Estimated by a model fitted to DFT

## Pm-3m PaIr3(110) on Fm-3m PbS(100)
ML-predicted r²SCAN+rVV10 results
remark: this method failed a lab check: work of separation
work of separation per unit area: 2.29 J/m^2

## I4/mmm K2MgH4(001) on P4/nmm NaMgAs(001)
ML-predicted r²SCAN+rVV10 results
work of separation per unit area: 0.31 J/m^2